Rough figures, taken from calculations and perturbed at random.

Evaluating the transition level above valence band (0/-1) for Pt on Si's site next to interstitial H in diamond cubic Si (Fd-3m) with approximate HSE06 gives about 0.26 eV.
At the approximate HSE06 level, the binding energy (positive if they attract) (C_N(-1) + Si_Ga(+1) → C_N–Si_Ga(0)) for C on N's site next to Si on Ga's site in wurtzite GaN (P63mc) is 1.14 eV.
Note on a Si atom occupying a Ga lattice site adjacent to a C atom occupying an As lattice site ($\mathrm{Si_{Ga}}$–$\mathrm{C_{As}}$) in CuAu-I ordered InGaAs$_{2}$ (P$\bar{4}$m2, tetragonal, ordered alloy structure) (remark: C_As–Si_Ga(0) can rearrange into a lower defect): binding energy (positive if they attract) (C_As(-1) + Si_Ga(+1) → C_As–Si_Ga(0)) with approximate r²SCAN is about 0.3 eV.
For the hole barrier of monolayer BiOBr on Ru(0001) (remark: this method failed a lab check: a barrier's change between two contacts, against spectra), approximate r2SCAN+rVV10 with HSE06 band edges yields 3.5 eV.
If you need the metastable transition level above valence band (+5/+4) for a N atom occupying an O lattice site adjacent to a N atom occupying an O lattice site ($\mathrm{N_{O}}$–$\mathrm{N_{O}}$) in anatase (titania) (remark: a level of N_O–N_O may be missing), approximate r²SCAN gives about -0.11 eV.
We consider $\mathrm{H_{i}}$ migration in θ-aluminium oxide (1- charge state), for which the approximate HSE06 migration barrier (along [0 1 0]) is about 1.03 eV.
The predicted binding energy (positive if they attract) (between neutral defects) for an In atom occupying a Hf lattice site adjacent to a F atom occupying an O lattice site ($\mathrm{In_{Hf}}$–$\mathrm{F_{O}}$) in monoclinic hafnium dioxide (P2$_{1}$/c, monoclinic), using approximate HSE06, is 5.52 eV.
In the case of C in Cu at 700 K, the segregation energy at the deepest site from approximate r²SCAN is about -1.10 eV.
For the electron barrier from the lower sheet into the upper for the MoSi$_{2}$N$_{4}$/HfNI vdW heterojunction, the approximate r2SCAN+rVV10 with HSE06 band edges value is about 0.05 eV.
